Surrogate-model predictions

Crystal; Theory; Remark; Work of separation [J/m²]
Zr₂Ni (211) [I4/mcm] with a VN (100) [Fm3̄m] overlayer; estimated r²SCAN+rVV10; -; 3.47
InGaP₂ (112) [P4̄m2] [zincblende (110)] with a SrRuO₃ (010) [Pnma] overlayer; estimated r²SCAN+rVV10; this method failed a lab check: work of separation; 1.15
GeTe (112̄0) [R3m] with a PbS (100) [Fm3̄m] overlayer; estimated r²SCAN+rVV10; -; 0.38
Fm-3m PtSn2(110) on Im-3m Nb(110); estimated r²SCAN+rVV10; -; 3.33
CuCrO₂ (11̄02) [R3̄m] with a ZrOS (100) [P2₁3] overlayer; estimated r²SCAN+rVV10; -; 1.49
Sb₂Te₃ (0001) [R3̄m] with a PtGe (101) [Pnma] overlayer; estimated r²SCAN+rVV10; this method failed a lab check: work of separation; 0.9
Fm-3m Al(100) on Pm-3m ScAl3(110); estimated r²SCAN+rVV10; -; 2.31
Pnma Ir2Si(001) on P6/mmm YB2(10-10); estimated r²SCAN+rVV10; -; 5.25
TeO₂ (101) [P4₁2₁2] with a BaNbO₃ (111) [Pm3̄m] overlayer; estimated r²SCAN+rVV10; this method failed a lab check: work of separation; 3.09
Ti₃InN (100) [Pm3̄m] with a ZrRu (100) [Pm3̄m] overlayer; estimated r²SCAN+rVV10; -; 4.38
Sr (111)/ZrO₂ (100) (polar orthorhombic hafnia structure); estimated r²SCAN+rVV10; this method failed a lab check: a work of adhesion's change between two substrates; 1.47
HfB₂ (112̄0) [P6/mmm] with a Ru (101̄0) [P6₃/mmc] overlayer; estimated r²SCAN+rVV10; -; 4.86
Hf₅Ge₃ (101̄1) [P6₃/mcm] with a NbAu₂ (101̄1) [P6/mmm] overlayer; estimated r²SCAN+rVV10; -; 3.55
I4/mmm TiH2(112) on Fm-3m ZrB12(100); estimated r²SCAN+rVV10; -; 3.11
AlSb (110) [F4̄3m] with an ErMg (110) [Pm3̄m] overlayer; estimated r²SCAN+rVV10; this method failed a lab check: work of separation; 1.81
In₂Si₂O₇ (110) [C2/m] with a Ti₂AlC (0001) [P6₃/mmc] overlayer; estimated r²SCAN+rVV10; this method failed a lab check: work of separation; 3.72